## CsAsSn2 (#15)
ML-r²SCAN+rVV10 results
density: 5.09 g/cm³

## AgNb13O33 (#12)
ML-DFT (r2SCAN) results
distance to the next valence band: 0.007 eV

## Cu2C4N2H3SCl (#2)
ML-r²SCAN+rVV10 shifted to the HSE06 gap results
estimated onset above band gap: 0.092 eV

## NaLi2InCl6 (R3)
ML-r²SCAN+rVV10 shifted to the HSE06 gap results
refractive index at 589 nm (across c): 1.76

## ordered Mg0.8Hg0.2S (#36)
ML-r²SCAN+rVV10 results
vibrational free energy (298 K): -3 meV/atom

## BaMn(SbO4)2 (#44)
ML-r²SCAN+U results
vibrational free energy (1000 K): -206 meV/atom

## InPSe3S (#119)
ML-r²SCAN+rVV10 shifted to the HSE06 gap results
birefringence at long wavelengths: 0.087

## La3HfBeGa3Ge3Pt11 (#129)
ML-DFT (r2SCAN) results
interband ε2 (1 eV): 29.8

## ScPtGaMn (#12)
ML-DFT (r2SCAN) results
estimated band gap with spin-orbit coupling: 0.00 eV

## AlV2CoSi4 (#193)
ML-DFT (r2SCAN) results
lead of parallel spins over the best other order: -1 meV per magnetic atom

## V2Zn16NiPd6 (#6)
ML-DFT (r2SCAN) results
highest plasma frequency: 3.69 eV

## Ba4Ti3O3F13 (#92)
ML-r²SCAN+U shifted to the HSE06 gap results
direct absorption at 589 nm: 0.0 per μm

## Ti6Ga2Hf (P-3m1)
ML-DFT (r2SCAN) results
net magnetic moment: 0.000 μB per atom

## Ti2CrOs3 (#164)
ML-DFT (r2SCAN) results
interband ε2 (1.5 eV): 27.8

## BaSr2Nb4O8Te (P21/m), at 300 K
ML-DFT (r2SCAN) results
lattice thermal diffusivity: 3.47 mm²/s

## Mn2NbV3O12 (#1)
ML-DFT (r2SCAN) results
hole density of states mass: 4.6 m_e

## RbAlO2 (#122)
ML-r²SCAN+U shifted to the HSE06 gap results
onset of direct absorption at 1 per μm: 6.55 eV

## arsenopyrite-type RhSb2
ML-DFT (r2SCAN) results
daylight through a 10 nm film: 16.2 %

## Ag5Zn6Ga (#65)
ML-DFT (r2SCAN) results
least unscreened plasma energy over polarisations: 7.39 eV

## LiHfIn2 (#63)
ML-DFT (r2SCAN) results
sunlight absorbed by an opaque piece: 44.4 %

## Li2PbCa3O6 (#12)
ML-DFT (r2SCAN) results
r2SCAN gap without the coupling: 2.74 eV

## film of trigonal GeO2 (10-10) on monoclinic ZrSe3 (001), fit 2
ML-r²SCAN+rVV10 with HSE06 band edges results
conduction offset (film less substrate): 1.54 eV

## Ca2Ir2V3As (#8)
ML-DFT (r2SCAN) results
elastic constant (C33): 144 GPa

## K4SnS4 (P-421c)
ML-DFT (r2SCAN) results
elastic constant (C13): 16 GPa

## MgFe2F8 (#11)
ML-DFT (r2SCAN) results
vibrational free energy (298 K): 24 meV/atom

## W2SeS3 (Pm), B on Se's site, in the growth that favours it most
ML-r²SCAN+rVV10 with HSE06 band edges results
remark: further charges may be stable
formation energy with Fermi level at valence band top (charge -1): 2.02 eV

## LaNi3Pt2 (#191)
ML-DFT (r2SCAN) results
interband ε2 (1.5 eV): 30.4

## Mn3FeIr2 (#38)
ML-DFT (r2SCAN) results
reflectance (650 nm): 59.5 %

## HfAgAu6 (#12)
ML-DFT (r2SCAN) results
states at Fermi level with spin-orbit coupling: 0.364 per eV per atom

## Rh2NiInB (P4/mmm)
ML-DFT (r2SCAN) results
elastic constant (C66): 73.3 GPa

## ScPdIrF6 (P-31c)
ML-r²SCAN+U results
estimated band gap with spin-orbit coupling: 1.28 eV

## LaNiBC (P4/nmm)
ML-DFT (r2SCAN) results
reflectance (650 nm): 48.3 %